Estimates, from a fitted model

For each compound: ML-estimated shear modulus μ [GPa]; ML-estimated coefficient of thermal conductivity [W/(m K)]; ML-estimated melting point [K]; ML-estimated energy of formation [eV per atom]; ML-estimated bulk modulus [GPa]
Li1.85Na0.15B2S5 | 11.5 2.5 704 -0.84 19.5
V3BaF17 | 11.3 1.2 465 -2.96 16.6
CdAlCa2LiF10 | 27.8 1.7 1125 -3.61 73
AgPb2 | 12.2 25 605 0.05 52
ZrBa2KF9 | 22.8 1.4 1154 -4.02 46.3
ordered Si0.75Sn0.25Te (space group No. 160) | 15.7 1.4 854 -0.20 31.4
Ce0.6La2.4Ni1.89Sn7 (space group Cmmm) | 36.2 13 1344 -0.68 76
Cu4MnSb2P2O8 | 31.3 1.4 1067 -1.51 74
Zr0.95Hf0.05N0.935 | 161 66 3300 -1.92 229
Ce0.46La0.54B6 | 131 49 2875 -0.55 179
CoTiNb | 63 15 1633 -0.26 179
Pt3C | 59 15 1492 0.12 238
B5Co8 | 109 23 1591 -0.27 246
Al3Ni | 66 46 1269 -0.41 113
RhB2 | 119 49 1771 -0.26 260
In1.4Au0.6O3 | 59 4.6 1617 -1.36 164
Zr3Mn3B4Mo5 | 116 18 1985 -0.43 204
AlCO3 | 85 9 1265 -2.39 128
Nb0.2Ce0.8B2 | 121 23 2508 -0.72 164
Bi2Zn3 (space group No. 164) | 14.2 1.9 719 -0.02 45.6
V2N | 139 32 2359 -0.95 265